Estimates, from a fitted model

ML-estimated Debye temperature Θ_D [K]
Nb2PtFe0.18Mn2.82 | 367
Nb0.6C0.4 | 565
Ba2CuSn | 169
cubic Hf4Sb12Y (Im-3) | 254
Na2Pd3Se4 | 187
trigonal YbMg2Ga2 (P-3m1) | 277
La(SiTe)2 | 229
TlCaMgO4 | 397
Rb2PtI4 | 104
Ni0.6Sr0.4Sn3 | 208
tetragonal LaAsSe (P4/nmm) | 274
Eu3Rh4Ge4 | 236
NbNiP | 465
P21/m MoTe1.79Se0.21 | 182
Dy4PrRh | 168
Mn1.4Fe0.75Ir5Si2 | 294